crystal & symmetry & case & theory & remark & result \\
\hline
Eu6Y9CdGa3Cu31 & C2/m & (40-3) surface & ML-r²SCAN & - & work function 3.4 eV \\
amorphous As86Sc14 oxynitride with 23% N & - & - & ML-r²SCAN & a learned potential made the glass & predicted gap with tail states 2.7 eV \\
Hg2GeO4 & Fddd & Br on O's site & ML-r2SCAN+rVV10 with HSE06 band edges & further charges may be stable & transition level above valence band (+1/0) 2.3 eV \\
amorphous Mo$_{0.51}$Fe$_{0.2}$Zr$_{0.18}$W$_{0.11}$ & - & - & ML-r²SCAN & a learned potential made the glass & density 9.8 g/cm³ \\